orthorhombic Mg2PtCuSi4 [Amm2, orthorhombic] by ML-DFT-r2SCAN → resistivity times mean free path along best axis 13.8 ×10⁻¹⁶ Ω m²
Zn2CaWO6 [R3] by ML-r2SCAN+U → elastic constant (C44) 48.7 GPa
Hf2As3 [Cmcm] by ML-DFT-r2SCAN → reflectance (550 nm) 46.8 %
hexagonal Pd6Ge2P [P-62m, hexagonal] by ML-DFT-r2SCAN → highest plasma frequency 4.58 eV
triclinic La2YMo3N9 [P-1, triclinic] by ML-DFT-r2SCAN → electron polaron mass 2.39 m_e
orthorhombic Cu5CoSi4 [Pmmm, orthorhombic] by ML-DFT-r2SCAN → interband ε2 (1.5 eV) 28.9
tetragonal LuFe2Pd2 [I4/mmm, tetragonal] by ML-DFT-r2SCAN → spin polarisation at Fermi level -52 %
orthorhombic K2AgRhCl6 [Cmm2, orthorhombic] by ML-r2SCAN+rVV10 shifted to the HSE06 gap → direct absorption at 589 nm 0.0 per μm
R-3m Pt2Te3(0001) on Pmn21 Te2SO7(010) by ML-r2SCAN+rVV10 → shortest distance across 3.24 Å
Ga15Sn8IrO32 [P1] by ML-r2SCAN shifted to the HSE06 gap → onset of direct absorption at 10 per μm 3.56 eV
hexagonal LaPt2Ga3 [P6/mmm, hexagonal] by ML-DFT-r2SCAN → mean sound speed 2.46 km/s
Pbam PbZrO3(001) on I-42d CuAlSe2(110) by ML-r2SCAN+rVV10 with HSE06 band edges → conduction offset (film less substrate) -0.62 eV